{"formula": "a-Fe63Hf21Co12Si4", "xc": "ML-DFT (r2SCAN)", "remark": "a learned potential made the glass", "mass density (ρ) [g/cc]": 9.83}
{"formula": "a-Te69Ag31", "xc": "ML-r2SCAN+rVV10", "remark": "a learned potential made the glass", "mass density (ρ) [g/cc]": 6.92}
{"formula": "a-Ti60Fe26B9Cu5", "xc": "ML-DFT (r2SCAN)", "remark": "a learned potential made the glass", "mass density (ρ) [g/cc]": 5.49}
{"formula": "a-Ge43Sb23S19Te15", "xc": "ML-r2SCAN+rVV10", "remark": "a learned potential made the glass", "mass density (ρ) [g/cc]": 5.07}
{"formula": "amorphous Zn41S32Ga27 oxide", "xc": "ML-r2SCAN+rVV10", "remark": "a learned potential made the glass", "mass density (ρ) [g/cc]": 4.22}
{"formula": "amorphous ZnO-doped HfO2 (22 mol% ZnO)", "xc": "ML-r2SCAN+rVV10", "remark": "a learned potential made the glass", "mass density (ρ) [g/cc]": 8.95}
{"formula": "amorphous Ga51In49 oxide", "xc": "ML-r2SCAN+rVV10", "remark": "a learned potential made the glass", "mass density (ρ) [g/cc]": 6.12}
{"formula": "a-Si0.5Al0.5O1.48N0.18", "xc": "ML-r2SCAN+rVV10", "remark": "a learned potential made the glass", "mass density (ρ) [g/cc]": 2.73}
{"formula": "a-P44Se38Te12S6", "xc": "ML-r2SCAN+rVV10", "remark": "a learned potential made the glass", "mass density (ρ) [g/cc]": 3.76}
{"formula": "a-Fe46Zr24B21P9", "xc": "ML-DFT (r2SCAN)", "remark": "a learned potential made the glass", "mass density (ρ) [g/cc]": 6.69}
{"formula": "a-Ga2O3-BaO (48.1 mol% Ga2O3, balance BaO)", "xc": "ML-r2SCAN+rVV10", "remark": "a learned potential made the glass", "mass density (ρ) [g/cc]": 5.15}
{"formula": "a-Si0.83B0.17O0.96N0.64", "xc": "ML-r2SCAN+rVV10", "remark": "a learned potential made the glass", "mass density (ρ) [g/cc]": 2.48}